Properties predicted by machine learning for possibly hypothetical materials:

formula, symmetry, case, functional, remark, (+1/0) level relative to the valence band maximum [eV]
Cu2BeSnSe4, I-4, substitutional Ga impurity at the Sn site (GaSn), ML-DFT-HSE06, further charges may be stable, 0.01